Surrogate-model predictions

ML-HSE06 predicts that a substitutional oxygen atom adjacent to interstitial sodium in c-silicon (remark: shallow levels aren't counted) has a (+/0) thermodynamic transition level above the valence band edge of 0.66 eV.
ML-estimated HSE06 predicts that Ni on Sn's site next to interstitial C in rutile SnO2 (P42/mnm) (remark: shallow levels aren't counted) has a (3+/2+) thermodynamic transition level above the valence band edge of 0.32 eV.
ML-predicted HSE06 predicts that arsenic replacing hafnium adjacent to yttrium replacing hafnium in monoclinic hafnium oxide (remark: shallow levels aren't counted) has a (2-/4-) thermodynamic transition level above the valence band edge of 5.07 eV.
ML-HSE06 gives W on Si's site next to a vacancy of C in 3C-SiC (F-43m) (remark: shallow levels aren't counted) a (0/-) thermodynamic transition level above the valence band edge of 2.16 eV.
ML-HSE06 gives aluminum replacing germanium adjacent to boron replacing silicon in zinc-blende SiGe (ordered alloy structure) (remark: shallow levels aren't counted) a (0/2-) thermodynamic transition level above the valence band edge of 0.17 eV.
surrogate HSE06 gives indium replacing aluminum adjacent to an oxygen-on-lanthanum antisite in rhombohedral lanthanum aluminate (remark: shallow levels aren't counted) a (2+/+) thermodynamic transition level above the valence band edge of 0.84 eV.
ML-HSE06 gives aluminum replacing zirconium adjacent to an oxygen vacancy in HfZrO<sub>4</sub> (HZO) (Pc, No. 7) (ordered alloy structure) (remark: shallow levels aren't counted) a (2+/+) thermodynamic transition level above the valence band edge of 0.67 eV.
ML-estimated HSE06 gives arsenic replacing oxygen adjacent to selenium replacing oxygen in MgO (magnesium oxide) (Fm-3m, No. 225) (remark: shallow levels aren't counted) a (0/-) thermodynamic transition level above the valence band edge of 3.33 eV.
surrogate HSE06 gives tungsten replacing indium adjacent to an oxygen vacancy in bixbyite indium oxide (remark: shallow levels aren't counted) a (5+/3+) thermodynamic transition level above the valence band edge of 1.75 eV.
surrogate HSE06 gives As on B's site next to Ni on B's site in BN (F-43m) (remark: shallow levels aren't counted) a (2+/+) thermodynamic transition level above the valence band edge of 0.28 eV.
ML-HSE06 predicts that calcium replacing scandium adjacent to interstitial beryllium in cubic scandium oxide (Ia-3, No. 206) (remark: shallow levels aren't counted) has a (2+/+) thermodynamic transition level above the valence band edge of 0.13 eV.
estimated HSE06 gives Re on La's site next to interstitial Na in hexagonal La2O3 (P-3m1) (remark: shallow levels aren't counted) a (4+/3+) thermodynamic transition level above the valence band edge of 1.72 eV.
surrogate HSE06 gives a substitutional chlorine atom adjacent to a substitutional nitrogen atom in α-germanium (remark: shallow levels aren't counted) a (2+/+) thermodynamic transition level above the valence band edge of 0.44 eV.
estimated HSE06 gives carbon replacing oxygen adjacent to niobium replacing silicon in α-quartz silica (remark: shallow levels aren't counted) a (0/-) thermodynamic transition level above the valence band edge of 4.54 eV.
estimated HSE06 predicts that tin replacing silicon adjacent to a nitrogen vacancy in β-silicon nitride (remark: shallow levels aren't counted) has a (3+/+) thermodynamic transition level above the valence band edge of 0.14 eV.
surrogate HSE06 gives hafnium replacing aluminum adjacent to the arsenic self-interstitial in zinc-blende aluminum arsenide (remark: shallow levels aren't counted) a (0/-) thermodynamic transition level above the valence band edge of 2.04 eV.
surrogate HSE06 predicts that cadmium replacing gallium adjacent to interstitial vanadium in wurtzite gallium nitride (P6<sub>3</sub>mc, No. 186) (remark: shallow levels aren't counted) has a (2+/+) thermodynamic transition level above the valence band edge of 1.81 eV.
estimated HSE06 predicts that manganese replacing cerium adjacent to an oxygen vacancy in fluorite ceria (remark: shallow levels aren't counted) has a (2+/+) thermodynamic transition level above the valence band edge of 1.52 eV.
ML-predicted HSE06 gives interstitial chlorine adjacent to interstitial sodium in monoclinic gallium oxide (remark: shallow levels aren't counted) a (2+/+) thermodynamic transition level above the valence band edge of 2.42 eV.
surrogate HSE06 gives gallium replacing copper adjacent to sodium replacing copper in cuprite (cuprous oxide) (remark: shallow levels aren't counted) a (+/0) thermodynamic transition level above the valence band edge of 1.33 eV.
ML-estimated HSE06 gives sodium replacing gallium adjacent to a zinc vacancy in InGaZnO<sub>4</sub> (IGZO) (P2/m, No. 10) (ordered alloy structure) (remark: shallow levels aren't counted) a (-/3-) thermodynamic transition level above the valence band edge of 2.08 eV.
surrogate HSE06 predicts that Te on O's site next to interstitial Cr in alpha-Al2O3 (R-3c) (remark: shallow levels aren't counted) has a (3+/2+) thermodynamic transition level above the valence band edge of 1.75 eV.
estimated HSE06 predicts that beryllium replacing zinc adjacent to gallium replacing oxygen in wurtzite zinc oxide (P6<sub>3</sub>mc, No. 186) (remark: shallow levels aren't counted) has a (3+/+) thermodynamic transition level above the valence band edge of 1.09 eV.
ML-predicted HSE06 predicts that silicon replacing oxygen adjacent to interstitial cobalt in monoclinic zirconia (P2<sub>1</sub>/c, No. 14) (remark: shallow levels aren't counted) has a (0/-) thermodynamic transition level above the valence band edge of 3.39 eV.